Surrogate-model predictions

According to estimated r2SCAN+rVV10, L12 HfIr3(110) on top of rhombohedral AlF3(10-14) (remark: this method failed a lab check: work of separation) has a W_sep of 1.09 J m-2.
According to estimated r2SCAN+rVV10, cubic Cu3NbSe4(100) on top of cubic GaP(110) has a W_sep of 0.62 J m-2.
According to estimated r2SCAN+rVV10, bcc V(100) on top of CsCl-type YbIn(110) has a W_sep of 2.5 J m-2.
At the estimated r2SCAN+rVV10 level, α-Pa(110) on top of orthorhombic NiGe(101) shows a W_sep of 3.61 J m-2.
According to estimated r2SCAN+rVV10, fcc Ag(110) on top of orthorhombic AgCuS(110) (remark: this method failed a lab check: work of separation) has a W_sep of 1.31 J m-2.
According to estimated r2SCAN+rVV10, AuCu3-type TmIn3(111) on top of hexagonal K3As(0001) (remark: this method failed a lab check: work of separation) has a W_sep of 0.63 J m-2.
At the estimated r2SCAN+rVV10 level, Cu3Au-type PaIr3(100) on top of orthorhombic RuB2(001) shows a W_sep of 4.81 J m-2.
At the estimated r2SCAN+rVV10 level, hexagonal YB2(10-11) on top of tetragonal FePt(101) shows a W_sep of 3.02 J m-2.